Estimates, from a fitted model

Columns: ML-estimated bulk modulus [gigapascals]; ML-estimated thermal conductivity [W/(m K)]
F is 4.0, 2.33
NaIn(TiO₃)₂ is 140, 2.83
Pr2Sn2S7 (Fd-3m) is 74, 1.12
MnAsPd is 90, 7.5
As₀.₀₈Bi₁.₉₂Pt₃.₅S₂ is 100, 7.4